Compound  Theory  Electron barrier [eV]
Bi (0001)/Sr-terminated SrHfO3 (010) interface  ML-r2SCAN+rVV10 with HSE06 band edges  3.57
Nb (110)/ScN (001) interface  ML-r2SCAN+rVV10 with HSE06 band edges  -0.43
Ca (111)/Si2N2O (010) interface  ML-r2SCAN+rVV10 with HSE06 band edges  3.21
Ag (111)/β-gallia-structured Ga2O3 (100) interface  ML-r2SCAN+rVV10 with HSE06 band edges  0.50
TiAl (101)/AlN (10−10) interface  ML-r2SCAN+rVV10 with HSE06 band edges  2.65
Hf(0001) on Sr2TiO4(001) (K2NiF4 structure)  ML-r2SCAN+rVV10 with HSE06 band edges  -0.28
Mo (110)/Ca-terminated CaTiO3 (010) interface  ML-r2SCAN+rVV10 with HSE06 band edges  0.35
Na (110)/LaOBr (001) interface  ML-r2SCAN+rVV10 with HSE06 band edges  0.42